Estimated by a model fitted to DFT

Formula, Space group, Case, Theory, Remark, (-/3-) transition level above the valence band [eV]
monoclinic ZrO₂, P2₁/c, Y-C pair (YZr–CZr), ML-predicted hybrid DFT (HSE06), shallow levels aren't counted, 4.39
HfZrO4, Pc, "C on Zr's site next to F on O's site, an ordered alloy", ML-hybrid DFT (HSE06), shallow levels aren't counted, 4.69